# ML estimates for materials that may not exist

Calculations on the LaInO3 (100) (orthorhombic perovskite structure)/Ir (001) interface with ML-r²SCAN+rVV10 (remark: this method failed a lab check) yield an ideal work of separation (W_sep) of 2.3 J/m^2.
Calculations on Sr2CePtO6 (Fm-3m) with ML-HSE06 yield an estimated band gap E_g of 3.1 eV.
With ML-r²SCAN+rVV10, we obtain for the (110) surface of IrPS (P213) a specific surface energy of 2.4 J/m^2.
With ML-r²SCAN, we obtain for Sr2CuAu3Al4 (P-4m2) a G of 28 GPa.